Within ML-r²SCAN+rVV10 with HSE06 band edges, P63/mmc MnTe(11-20) on I-42d CuAlS2(101), fit 2 is found to have a valence band offset of MnTe with respect to CuAlS2 of 0.94 eV.

SrGa4O7(100) with a Cs2Se3(110) overlayer was studied in ML-r²SCAN+rVV10 with HSE06 band edges, where its valence band offset of Cs2Se3 with respect to SrGa4O7 equals 2.15 eV.

Within ML-r²SCAN+rVV10 with HSE06 band edges, hexagonal NbTe2(0001) with an IrP3(110) overlayer is found to have a valence band offset of IrP3 with respect to NbTe2 of 0.79 eV.

HgGeN2(010) [Pna21] with a Pr2O2Te(102) overlayer was studied in ML-r²SCAN+rVV10 with HSE06 band edges (remark: 4f levels left out), where its valence band offset of Pr2O2Te with respect to HgGeN2 equals 0.91 eV.